Sr4ZnIn3 (Pmm2) | ML-r2SCAN meta-GGA | shear elastic modulus 16 GPa
W3Te2Se4 (Cmcm) | ML-r2SCAN+rVV10 | shear elastic modulus 33 GPa
BaRaCu4S4 (I4/mmm) | ML-r2SCAN meta-GGA | shear elastic modulus 27 GPa
BaAuZn2Si (C2/m) | ML-r2SCAN meta-GGA | shear elastic modulus 27 GPa
La4As (Pm-3m) | ML-r2SCAN+rVV10 | shear elastic modulus 25 GPa
TiInPd3Pt (P3m1) | ML-r2SCAN meta-GGA | shear elastic modulus 46 GPa
Ca10Zn4Ga3Ni7P3 (I-4m2) | ML-r2SCAN meta-GGA | shear elastic modulus 31 GPa
Fe10Be11Al5 (P4/mmm) | ML-DFT (PBEsol) | shear elastic modulus 115 GPa
Al4CdFe4O15 (P-1) | ML-r2SCAN+U | shear elastic modulus 85 GPa
RbGaGe (P4/nmm) | ML-r2SCAN+rVV10 | shear elastic modulus 13 GPa
Mo4H20MnN4O18V6 (P-1) | ML-r2SCAN+U+rVV10 | shear elastic modulus 30 GPa
V3NiBe8 (P3m1) | ML-r2SCAN meta-GGA | shear elastic modulus 158 GPa
TlP3O9 (Cc) | ML-r2SCAN meta-GGA | shear elastic modulus 28 GPa
Ti3CoAl3Si2 (P-62m) | ML-r2SCAN meta-GGA | shear elastic modulus 86 GPa
La4Hf3CrFe4P8 (I-4m2) | ML-r2SCAN meta-GGA | shear elastic modulus 59 GPa
SrGd2Ga (Cmcm) | ML-r2SCAN+rVV10 | shear elastic modulus 19 GPa